Estimated by a model fitted to DFT

With ML-predicted r2SCAN+rVV10, we obtain for Ca2Ta2O7(110) on top of SrSb2O6(10-11) a work of separation of 0.91 J/m².
With ML-predicted r2SCAN+rVV10, we obtain for Bi3Se4(0001) on top of YCu5(0001) a work of separation of 2.02 J/m².
With ML-predicted r2SCAN+rVV10, we obtain for MnSb(10-10) on top of InS(010) (remark: this method failed a lab check: work of separation) a work of separation of 1.12 J/m².
Calculations on Fe3Al(100) on top of Ni(110) with ML-predicted r2SCAN+rVV10 yield a work of separation of 4.63 J/m².